Surrogate-model predictions

crystal; space group; system; theory; result
monoclinic HfO2; P21/c; nearest-neighbour pair of N occupying one O site and the N-on-O substitution; estimated HSE06; neutral complex dissociation energy 1.63 eV
wurtzite GaN; -; interstitial F next to interstitial Fe; ML-HSE06; binding energy (positive if they attract) (F_i(0) + Fe_i(+2) → F_i–Fe_i(+2)) 1.4 eV